Machine-learning estimates, not calculations

When LaRh (010) grown on SrMg$_{2}$N$_{2}$ (10$\bar{1}$1) is calculated with estimated r²SCAN+rVV10 (remark: this method failed a lab check: work of separation), the work of interfacial separation is 0.78 J/m². We ran estimated r²SCAN+rVV10 on SrPd$_{5}$ (0001) grown on B$_{6}$As (0001) (remark: this method failed a lab check: work of separation) and found that its work of interfacial separation is 3.83 J/m². We ran estimated r²SCAN+rVV10 on HfTe$_{2}$ (0001) grown on BeAl$_{2}$O$_{4}$ (100) (remark: this method failed a lab check: work of separation) and found that its work of interfacial separation is 0.47 J/m². When trigonal Si$_{3}$N$_{4}$ (10$\bar{1}$0) grown on AlGaAs$_{2}$ (100) [zincblende (110)] is calculated with estimated r²SCAN+rVV10, the work of interfacial separation is 2.18 J/m².